Estimates, from a fitted model

For each compound: ML-estimated band gap [eV]; ML-estimated bulk modulus [GPa]
EuCu2SiTe4: 1.33 41.7
Ga3Te2Se0.97S0.03: 1.60 34.9
K3Yb3Ge5.95Si1.05Se20: 1.58 25.6
Cs3Bi1.5Sb0.5Br9: 2.47 13.2
Lu2B2Br2S5: 3.21 30.3
LaTm3Se0.6S5.4: 2.27 76
Zn2Al2EuSr6As8: 1.09 47.6
KSb3Te2O12: 3.83 54
Ca0.19Sn0.81Bi4Te7: 0.20 35.9
Sn9SrCs2Se17S3: 1.65 22.3
TbCs3I6: 3.85 10.4
SiAsO4F: 5.81 67
Ca0.6Fe1.4SiO4: 3.45 115
BaCu2Ge0.09Sn0.91Se4 (#144): 1.65 44.1
Ga1.65Cu1.04S1.96: 1.97 63
Rb0.2K0.8SmC2O6: 5.73 59
Cs2In2S5: 2.86 21.0
Ca3SbGe0.05N0.95: 1.21 62
Cu2.25Ag0.75AsSe4: 0.66 64
Cs2NaAsCl6: 3.29 17.5
K6MgS4: 3.05 25.4
Ga1.39Sb0.61S0.3: 0.70 57
Cs2Sm2GeH6O9: 4.87 45.1
IrSi2.97Al0.03As3 (#8): 1.24 120